ML estimates (not simulated directly).

ML-r2SCAN+U run on triclinic Cs₃Gd₃V₄O₁₆ in P-1 finished: estimated band-gap deformation potential dE_g/d ln V = -0.09 eV
ML-r2SCAN meta-GGA run on orthorhombic Fe₄MnO₇ in Pmn2₁ finished: specific heat at constant volume at 298 K = 0.600 J/(g K)
ML-r2SCAN+U+rVV10 and HSE06 run on triclinic Ge₂H₁₄F₂Ga₂N₂O₁₀S₂ in P-1 finished: ionic dielectric constant ε_ion = 3.05
ML-r2SCAN shifted to the HSE06 gap run on triclinic Li₂AgTeS₂O₉F₃ in P-1 finished: estimated absorption onset relative to the band gap = 0.112 eV
ML-r2SCAN meta-GGA run on MgCo2GeAs in I4mm finished: maximum local spin magnetic moment μ_spin within a sphere = 0.56 Bohr magnetons
ML-r2SCAN shifted to the HSE06 gap run on SrTa2O(P4O13)(P2O7) in C2/m finished: direct absorption onset at α = 1 μm⁻¹ = 5.15 eV
ML-r2SCAN+U+rVV10 run on rhombohedral Na₃Mg₂I₈ in R-3m finished: ρ × λ (best axis) = 52.6 ×10⁻¹⁶ Ω m²
ML-r2SCAN+rVV10 run on Cmcm Fe₃Al₂Si₄(010)/Fm-3m Cu(111) stack finished: minimum atom–atom distance between film and substrate = 2.28 Å
ML-r2SCAN meta-GGA run on hexagonal PdPt₃ in P6₃/mmc finished: cohesive energy including spin-orbit coupling = 4.86 eV atom⁻¹
ML-r2SCAN + spin-orbit coupling run on monoclinic Al(CH₃ON)₂(HCO₂)₃ in C2 finished: r2SCAN-calculated gap including spin-orbit effects = 5.02 eV
ML-r2SCAN meta-GGA run on LaYCo4Al4 in P4/mmm finished: second-order elastic constant C12 = 47 GPa
ML-r2SCAN meta-GGA run on Heusler Zr₂TiAl finished: F_vib including zero-point energy at 600 K = -150 meV atom⁻¹